Machine-learning estimates, not calculations

monoclinic ZrO2, Cl_i-Co_i complex by estimated HSE06 (remark: shallow levels aren't counted) => transition level above valence band (+4/+3) 1.07 eV
ZB GaAs, complex of Al at a Ga site and a Fe atom occupying a Ga site by surrogate HSE06 => binding energy of the pair in charge state 0 0.03 eV
α-Al2O3, complex of Re in place of one Al atom and interstitial Cu by estimated HSE06 => binding energy (positive if they attract) (Re_Al(-1) + Cu_i(-1) → Re_Al–Cu_i(-2)) 1.66 eV
bulk 2H-WSe2, nearest-neighbour pair of the K_i defect and substitutional Ca on the W site by surrogate HSE06 (remark: shallow levels aren't counted) => +1/0 level, VBM-referenced 0.13 eV
monoclinic HfO2 (P21/c), N on O's site next to interstitial vanadium (V, which isn't a vacancy) by ML-predicted HSE => binding energy Eb (N_O′ + vanadium_i^{•••} → (N_O-vanadium_i)^{••}, positive = bound) 1.63 eV
hexagonal GaN, complex of Fe on the Ga sublattice and the Cu interstitial at nearest-neighbour separation by ML-predicted HSE06 => charge-conserving binding energy for Fe_Ga(0) + Cu_i(+1) → Fe_Ga–Cu_i(+1) 0.33 eV
germanium, Zn-on-Ge substitution with O at an interstitial site as its nearest neighbour by ML-estimated HSE06 => association energy for Zn_Ge(-2) + O_i(0) + 2 h⁺ → Zn_Ge–O_i(0) 0.21 eV
ZnSe (F-43m), Mo_Zn-V_Zn pair in the 0 charge state, zinc-blende by surrogate r2SCAN => migration energy 1.75 eV
C (Fd-3m), Si on interstitial sites in charge state +4, diamond-cubic by ML-predicted r2SCAN => long-range migration barrier 3.16 eV
bixbyite Y2O3, substitutional Zr on the Y sublattice beside a Fe atom occupying an Y site by ML-HSE06 (remark: shallow levels aren't counted) => energy of the -1/-2 transition above the valence band top 5.4 eV
sinoite (Si2N2O), beryllium on the silicon site next to niobium on the silicon site by ML-HSE06 => Fermi-level-dependent binding energy at mid-gap 1.85 eV
4H-SiC, mobile interstitial Ca carrying total charge +2 by ML-predicted r2SCAN => long-range migration barrier 2.39 eV
hexagonal La2O3, complex of Ni substituting for La and a F atom at an interstitial site by ML-HSE06 (remark: shallow levels aren't counted) => energy of the +1/0 transition above the valence band top 0.78 eV
α-quartz SiO2, Be_Si substitution next to an extra, interstitial H atom by ML-predicted HSE06 (remark: shallow levels aren't counted) => 0/-1 level relative to the VBM 1.57 eV
AlN (P63mc), Ru in interstitial configuration carrying total charge +4, wurtzite by ML-estimated HSE06 => activation energy for migration 2.89 eV
beta-Si3N4 (P63/m), first-neighbour pair formed by interstitial C and the Mg-on-Si substitution by ML-predicted HSE06 => fixed-charge binding energy for Mg_Si(-1) + C_i(+2) → Mg_Si–C_i(+1) 2.6 eV